Within ML-DFT (r2SCAN), KRa$_4$F$_{10}$ (space group I4/m) is found to have an enthalpy of formation of -3.61 eV/atom. Within ML-DFT (r2SCAN), Pt2InGa (space group P21/m) is found to have an enthalpy of formation of -0.64 eV/atom. Within ML-r2SCAN+rVV10, Hf3Ta4Bi12 (space group I4/m) is found to have an enthalpy of formation of -0.04 eV/atom. Within ML-r2SCAN+rVV10, NaHg (space group Pm$\bar{3}$m) is found to have an enthalpy of formation of -0.23 eV/atom. tetragonal Ta₂CrSiC₂ (space group I4/mmm, No. 139) was studied in ML-DFT (r2SCAN), where its enthalpy of formation equals -0.37 eV/atom. CsSrCl3 (space group Pm-3m) was studied in ML-r2SCAN+rVV10, where its enthalpy of formation equals -2.67 eV/atom. CH$_4$LiO$_3$As (space group P2$_1$/c) was studied in ML-r2SCAN+rVV10, where its enthalpy of formation equals -1.00 eV/atom. NaSc3Al4Zr2N10 (space group R3m) was studied in ML-DFT (r2SCAN), where its enthalpy of formation equals -1.71 eV/atom. Nd$_4$TeSe$_3$IBr$_3$ (space group P4/nmm) was studied in ML-hybrid DFT (HSE06), where its enthalpy of formation equals -2.05 eV/atom. Within ML-DFT (r2SCAN), NbVSi4 (space group P2) is found to have an enthalpy of formation of -0.46 eV/atom. Pt$_8$Ba (space group P$\bar{3}$m1) was studied in ML-DFT (r2SCAN), where its enthalpy of formation equals -0.25 eV/atom. Ga$_7$AlO$_{12}$ (space group P$\bar{1}$) was studied in ML-r2SCAN+rVV10, where its enthalpy of formation equals -2.28 eV/atom. Ba$_4$Si$_3$Br$_2$ (space group P2$_1$/m) was studied in ML-r2SCAN+rVV10, where its enthalpy of formation equals -1.25 eV/atom. Within ML-revTPSS, Zr3BN2 (space group P42/m) is found to have an enthalpy of formation of -1.54 eV/atom. Mg$_8$GeTe$_3$S$_6$ (space group P1) was studied in ML-HSE06+D3, where its enthalpy of formation equals -1.22 eV/atom. Hg29Gd2O32 (space group I4/mmm) was studied in ML-DFT (r2SCAN), where its enthalpy of formation equals -0.62 eV/atom.